ML estimates for known or invented materials (not simulated directly).

Na4Ga2Te3 (R-3m), (11-26) surface by ML-r²SCAN+rVV10 -> γ_surf 0.37 J/m2
SnCdBi2 (R-3m), (10-11) surface by ML-r²SCAN+rVV10 -> γ_surf 0.54 J/m2
Mg₄S(001) (P4̄2₁c) by ML-RPBE -> γ_surf 0.44 J/m2
In₂BaO₄(100) (Pnma) by ML-r2SCAN -> γ_surf 1.00 J/m2